Surrogate-model predictions for real and hypothetical materials (not first-principles results):

| formula | theory | remark | result |
|---|---|---|---|
| Hg0.6875Zn0.3125S0.375Te0.625/Hg0.0625Zn0.9375Te on GaSb(001) | ML-HSE06+SOC | this method failed a lab check | barrier height for holes going from Hg$_{0.6875}$Zn$_{0.3125}$S$_{0.375}$Te$_{0.625}$ to Hg$_{0.0625}$Zn$_{0.9375}$Te 0.02 eV |
| Al$_{0.1875}$In$_{0.8125}$As/Al$_{0.5}$Ga$_{0.5}$As$_{0.875}$Sb$_{0.125}$ heterostructure, (001) orientation, at the in-plane lattice constant of AlAs$_{0.55}$Sb$_{0.45}$ | ML-HSE06+SOC | this method failed a lab check | barrier height for holes going from In$_{0.8125}$Al$_{0.1875}$As to Al$_{0.5}$Ga$_{0.5}$As$_{0.875}$Sb$_{0.125}$ -0.03 eV |
| Ge$_{0.25}$Si$_{0.75}$/Ge$_{0.5}$Si$_{0.5}$ heterostructure, (001) orientation, at the in-plane lattice constant of Si$_{0.3125}$Ge$_{0.6875}$ | ML-HSE06+SOC | this method failed a lab check | barrier height for holes going from Si$_{0.75}$Ge$_{0.25}$ to Si$_{0.5}$Ge$_{0.5}$ -0.12 eV |
| Ge$_{0.875}$Si$_{0.125}$/Al$_{0.9375}$Ga$_{0.0625}$As$_{0.625}$Sb$_{0.375}$ heterostructure, (001) orientation, at the in-plane lattice constant of Si$_{0.5}$Ge$_{0.5}$ | ML-HSE06+SOC | this method failed a lab check | barrier height for holes going from Si$_{0.125}$Ge$_{0.875}$ to Al$_{0.9375}$Ga$_{0.0625}$As$_{0.625}$Sb$_{0.375}$ 0.40 eV |
| InP$_{0.125}$As$_{0.875}$/In$_{0.1875}$Al$_{0.625}$Ga$_{0.1875}$As$_{0.4375}$Sb$_{0.5625}$ heterostructure, (001) orientation, at the in-plane lattice constant of InP | ML-HSE06+SOC | this method failed a lab check | barrier height for holes going from InAs$_{0.875}$P$_{0.125}$ to In$_{0.1875}$Al$_{0.625}$Ga$_{0.1875}$As$_{0.4375}$Sb$_{0.5625}$ -0.19 eV |
| Ga$_{0.0625}$Al$_{0.9375}$As/Al$_{0.25}$Ga$_{0.75}$As$_{0.9375}$Sb$_{0.0625}$ heterostructure, (001) orientation, at the in-plane lattice constant of GaAs | ML-HSE06+SOC | this method failed a lab check | barrier height for holes going from Al$_{0.9375}$Ga$_{0.0625}$As to Al$_{0.25}$Ga$_{0.75}$As$_{0.9375}$Sb$_{0.0625}$ -0.53 eV |
| aluminum phosphide/Al$_{0.25}$Ga$_{0.75}$As$_{0.1875}$P$_{0.8125}$ heterostructure, (110) orientation, at the in-plane lattice constant of GaP | ML-HSE06+SOC | this method failed a lab check | barrier height for holes going from AlP to Al$_{0.25}$Ga$_{0.75}$As$_{0.1875}$P$_{0.8125}$ -0.61 eV |
| zinc telluride/In$_{0.25}$Al$_{0.75}$As$_{0.3125}$Sb$_{0.6875}$ heterostructure, (001) orientation, at the in-plane lattice constant of ZnTe | ML-HSE06+SOC | this method failed a lab check | barrier height for holes going from ZnTe to In$_{0.25}$Al$_{0.75}$As$_{0.3125}$Sb$_{0.6875}$ -0.32 eV |
| In$_{0.6875}$Ga$_{0.3125}$As$_{0.5}$P$_{0.5}$/In$_{0.5}$Al$_{0.5}$As$_{0.75}$Sb$_{0.25}$ heterostructure, (001) orientation, at the in-plane lattice constant of InAs | ML-HSE06+SOC | this method failed a lab check | barrier height for holes going from In$_{0.6875}$Ga$_{0.3125}$As$_{0.5}$P$_{0.5}$ to In$_{0.5}$Al$_{0.5}$As$_{0.75}$Sb$_{0.25}$ -0.03 eV |
| GaP$_{0.6875}$As$_{0.3125}$/In$_{0.125}$Al$_{0.75}$Ga$_{0.125}$As$_{0.5625}$Sb$_{0.4375}$ heterostructure, (001) orientation, at the in-plane lattice constant of GaAs$_{0.5625}$P$_{0.4375}$ | ML-HSE06+SOC | this method failed a lab check | barrier height for holes going from GaAs$_{0.3125}$P$_{0.6875}$ to In$_{0.125}$Al$_{0.75}$Ga$_{0.125}$As$_{0.5625}$Sb$_{0.4375}$ -0.70 eV |
| In$_{0.8125}$Ga$_{0.1875}$As$_{0.875}$Sb$_{0.125}$/Al$_{0.375}$Ga$_{0.625}$As$_{0.125}$P$_{0.875}$ heterostructure, (001) orientation, at the in-plane lattice constant of GaAs | ML-HSE06+SOC | this method failed a lab check | barrier height for holes going from In$_{0.8125}$Ga$_{0.1875}$As$_{0.875}$Sb$_{0.125}$ to Al$_{0.375}$Ga$_{0.625}$As$_{0.125}$P$_{0.875}$ 0.93 eV |
| CdSe$_{0.75}$S$_{0.25}$/Al$_{0.1875}$In$_{0.8125}$As heterostructure, (110) orientation, at the in-plane lattice constant of InAs | ML-HSE06+SOC | this method failed a lab check | barrier height for holes going from CdS$_{0.25}$Se$_{0.75}$ to In$_{0.8125}$Al$_{0.1875}$As -0.87 eV |
| Ga$_{0.6875}$Al$_{0.3125}$As/indium phosphide heterostructure, (001) orientation, at the in-plane lattice constant of AlAs | ML-HSE06+SOC | this method failed a lab check | barrier height for holes going from Al$_{0.3125}$Ga$_{0.6875}$As to InP 0.13 eV |
| indium phosphide/Cd$_{0.5625}$Mg$_{0.4375}$S$_{0.5}$Se$_{0.5}$ heterostructure, (001) orientation, at the in-plane lattice constant of ZnTe | ML-HSE06+SOC | this method failed a lab check | barrier height for holes going from InP to Cd$_{0.5625}$Mg$_{0.4375}$S$_{0.5}$Se$_{0.5}$ 0.97 eV |
| Si0.6875Ge0.3125/Si0.8125Ge0.1875 on Si0.75Ge0.25(001) | ML-HSE06+SOC | this method failed a lab check | barrier height for holes going from Si$_{0.6875}$Ge$_{0.3125}$ to Si$_{0.8125}$Ge$_{0.1875}$ 0.11 eV |
| Al$_{0.125}$In$_{0.875}$P/Ga$_{0.75}$In$_{0.25}$As heterostructure, (001) orientation, at the in-plane lattice constant of InP | ML-HSE06+SOC | this method failed a lab check | barrier height for holes going from In$_{0.875}$Al$_{0.125}$P to In$_{0.25}$Ga$_{0.75}$As -0.56 eV |
| CdTe$_{0.25}$S$_{0.75}$/InSb$_{0.125}$As$_{0.875}$ heterostructure, (001) orientation, at the in-plane lattice constant of In$_{0.75}$Al$_{0.25}$As | ML-HSE06+SOC | this method failed a lab check | barrier height for holes going from CdS$_{0.75}$Te$_{0.25}$ to InAs$_{0.875}$Sb$_{0.125}$ -0.88 eV |
| InP/Al0.6875Ga0.3125As0.75Sb0.25 on InP(001) | ML-HSE06+SOC | this method failed a lab check | barrier height for holes going from InP to Al$_{0.6875}$Ga$_{0.3125}$As$_{0.75}$Sb$_{0.25}$ -0.44 eV |
| AlAs0.125Sb0.875/In0.0625Al0.4375Ga0.5Sb on GaP0.0625Sb0.9375(001) | ML-HSE06+SOC | this method failed a lab check | barrier height for holes going from AlAs$_{0.125}$Sb$_{0.875}$ to In$_{0.0625}$Al$_{0.4375}$Ga$_{0.5}$Sb -0.38 eV |
| indium antimonide/Al$_{0.4375}$In$_{0.5625}$Sb heterostructure, (001) orientation, at the in-plane lattice constant of InP | ML-HSE06+SOC | this method failed a lab check | barrier height for holes going from InSb to In$_{0.5625}$Al$_{0.4375}$Sb 0.33 eV |
| Sn$_{0.03125}$Ge$_{0.96875}$/Mg$_{0.125}$Zn$_{0.875}$Se heterostructure, (110) orientation, at the in-plane lattice constant of GaAs | ML-HSE06+SOC | this method failed a lab check | barrier height for holes going from Ge$_{0.96875}$Sn$_{0.03125}$ to Zn$_{0.875}$Mg$_{0.125}$Se 1.74 eV |
| In$_{0.5625}$Ga$_{0.4375}$As$_{0.875}$P$_{0.125}$/Zn$_{0.6875}$Mg$_{0.3125}$S$_{0.625}$Te$_{0.375}$ heterostructure, (001) orientation, at the in-plane lattice constant of InP | ML-HSE06+SOC | this method failed a lab check | barrier height for holes going from In$_{0.5625}$Ga$_{0.4375}$As$_{0.875}$P$_{0.125}$ to Zn$_{0.6875}$Mg$_{0.3125}$S$_{0.625}$Te$_{0.375}$ 0.53 eV |
| Hg$_{0.5}$Zn$_{0.3125}$Mg$_{0.1875}$S/In$_{0.6875}$Al$_{0.3125}$As$_{0.125}$P$_{0.875}$ heterostructure, (001) orientation, at the in-plane lattice constant of MgS$_{0.1875}$Se$_{0.8125}$ | ML-HSE06+SOC | this method failed a lab check | barrier height for holes going from Hg$_{0.5}$Zn$_{0.3125}$Mg$_{0.1875}$S to In$_{0.6875}$Al$_{0.3125}$As$_{0.125}$P$_{0.875}$ -0.52 eV |
| In$_{0.375}$Al$_{0.125}$Ga$_{0.5}$As$_{0.375}$Sb$_{0.625}$/In$_{0.1875}$Ga$_{0.8125}$As$_{0.5625}$Sb$_{0.4375}$ heterostructure, (001) orientation, at the in-plane lattice constant of GaAs | ML-HSE06+SOC | this method failed a lab check | barrier height for holes going from In$_{0.375}$Al$_{0.125}$Ga$_{0.5}$As$_{0.375}$Sb$_{0.625}$ to In$_{0.1875}$Ga$_{0.8125}$As$_{0.5625}$Sb$_{0.4375}$ 0.21 eV |